- La5Ir2Au5 [C2/m]: ML-r2SCAN meta-GGA negative of the ratio of the real to the imaginary part of the permittivity at 633 nm 0.08
- Nb2PtH2 [I4/mmm]: ML-r2SCAN meta-GGA negative of the ratio of the real to the imaginary part of the permittivity at 633 nm 0.12
- La3Pd7Ag2 [R-3m]: ML-r2SCAN meta-GGA negative of the ratio of the real to the imaginary part of the permittivity at 633 nm 0.07
- Ag4CuIn2 [C2/m]: ML-r2SCAN meta-GGA negative of the ratio of the real to the imaginary part of the permittivity at 633 nm 1.03
- La2RuRh3In4 [P-4m2]: ML-r2SCAN meta-GGA negative of the ratio of the real to the imaginary part of the permittivity at 633 nm 0.20
- PdHf2Te4 [Pm]: ML-r2SCAN meta-GGA negative of the ratio of the real to the imaginary part of the permittivity at 633 nm 0.00
- Pd3Ag2Si4 [C2/m]: ML-r2SCAN meta-GGA negative of the ratio of the real to the imaginary part of the permittivity at 633 nm 0.19
- La3Ni2Ge4 [C2/m]: ML-r2SCAN meta-GGA negative of the ratio of the real to the imaginary part of the permittivity at 633 nm 0.00
- Sc4RhPt3 [P4/mmm]: ML-r2SCAN meta-GGA negative of the ratio of the real to the imaginary part of the permittivity at 633 nm 0.97
- La4RhGa3 [Pmm2]: ML-r2SCAN meta-GGA negative of the ratio of the real to the imaginary part of the permittivity at 633 nm 0.10
- La3Li4Al2 [C2/m]: ML-r2SCAN meta-GGA negative of the ratio of the real to the imaginary part of the permittivity at 633 nm 0.38
- La2RuMo3Sb4 [P-4m2]: ML-r2SCAN meta-GGA negative of the ratio of the real to the imaginary part of the permittivity at 633 nm 0.01